{"formula": "glassy aluminum zirconium magnesium oxide (Zr/(Al+Zr+Mg) = 0.18, Mg/(Al+Zr+Mg) = 0.09)", "xc": "ML-r2SCAN+rVV10", "remark": "a learned potential made the glass", "dens. [g cm⁻³]": 3.66}
{"formula": "Be18GeSe6S13", "sg": "R-3, No. 148", "xc": "ML-r2SCAN", "ion-clamped dielectric constant (r²SCAN)": 5.84}
{"formula": "4H-SiC–a-Al2Be2O5 interface", "xc": "ML-r2SCAN with hybrid band edges", "remark": "a learned potential made the glass; this method failed a lab check", "conduction band discontinuity (Al2Be2O5 minus 4H-SiC) [eV]": 1.42}
{"formula": "rhenium (Re)", "sg": "P6_3/mmc, No. 194", "case": "Pd in dilute solid solution", "xc": "ML-r2SCAN", "solution energy E_sol (elemental solute reference) [eV]": 0.30}
{"formula": "Cu(111) coating on Sc2O3(110)", "xc": "ML-r2SCAN+rVV10 with HSE06 band edges", "E_c − E_F at the interface [eV]": 2.40}
{"formula": "monolayer HfS2 on Td-WTe2", "xc": "ML-r2SCAN+rVV10 with HSE06 band edges", "remark": "this method failed a lab check", "E_c − E_F at the interface [eV]": 0.24}
{"formula": "Ni4BP7", "sg": "R3, No. 146", "case": "(11-23) facet", "xc": "ML-RPBE", "RPBE-calculated hydrogen adsorption energy ΔE_H* [eV]": -0.33}
{"formula": "SrAuSF", "sg": "P-1, No. 2", "xc": "ML-r2SCAN", "static dielectric constant κ": 10.5}
{"formula": "GaN–a-TiZnO3 interface", "xc": "ML-r2SCAN with hybrid band edges", "remark": "a learned potential made the glass; this method failed a lab check", "conduction band discontinuity (TiZnO3 minus GaN) [eV]": 0.96}
{"formula": "amorphous Si52Mg30Al18 oxide", "xc": "an ML model of a learned potential", "dens. [g cm⁻³]": 2.52}
{"formula": "Eu3Ge2N4", "sg": "C2/m, No. 12", "xc": "ML-r2SCAN", "formation enthalpy [eV atom⁻¹]": -0.88}
{"formula": "CdS(10-10)–NbPd3 interface", "xc": "ML-r2SCAN with HSE06 band edges", "remark": "this method failed a lab check", "E_c − E_F at the interface [eV]": 0.24}
{"formula": "Cs6Ti3Ag2SnHgS13", "sg": "P2_1, No. 4", "xc": "ML-r2SCAN", "static dielectric constant κ": 8.8}
{"formula": "Cs3Al3Ge2Te5O5", "sg": "Pnma, No. 62", "xc": "ML-r2SCAN", "formation enthalpy [eV atom⁻¹]": -1.66}
{"formula": "glassy GeBaBON (29.7 at.% Ge, 6.6 at.% Ba, 2.7 at.% B, 42.7 at.% O and 18.3 at.% N)", "xc": "ML-r2SCAN+rVV10", "remark": "a learned potential made the glass", "Young's modulus E [GPa]": 67}
{"formula": "tungsten carbide (WC)", "sg": "P6_3/mmc, No. 194", "case": "(10-11) facet", "xc": "ML-r2SCAN", "E_vac − E_F [eV]": 4.50}
{"formula": "MgHf2Pt3", "sg": "Imma, No. 74", "xc": "ML-r2SCAN", "plasma frequency ω_p [eV]": 4.50}
{"formula": "Co4ZnHfN2", "sg": "P-6m2, No. 187", "xc": "ML-r2SCAN", "formation enthalpy [eV atom⁻¹]": -0.32}
{"formula": "Pt3Sn(111) coating on YF3(010)", "xc": "ML-r2SCAN+rVV10 with HSE06 band edges", "E_c − E_F at the interface [eV]": 4.38}
{"formula": "AlZrCo2", "sg": "I4_1md, No. 109", "xc": "ML-r2SCAN", "bulk elastic modulus [GPa]": 143}
{"formula": "Cr3Ag12Mg", "sg": "P4/mmm, No. 123", "xc": "ML-r2SCAN", "formation enthalpy [eV atom⁻¹]": 0.06}
{"formula": "ordered CdSe0.2S0.8", "sg": "I-4m2, No. 119", "case": "native S interstitial", "xc": "ML-r2SCAN with HSE06 band edges", "remark": "further charges may be stable", "(1+/0) defect level above the top of the valence band [eV]": 0.50}
{"formula": "glassy SiAlTiON (25.8 at.% Si, 7.2 at.% Al, 2.9 at.% Ti, 56.5 at.% O and 7.7 at.% N)", "xc": "an ML model of a learned potential", "dens. [g cm⁻³]": 2.45}
{"formula": "C23H14O", "sg": "Imma, No. 74", "xc": "ML-r2SCAN+rVV10", "shear modulus G [GPa]": 5.8}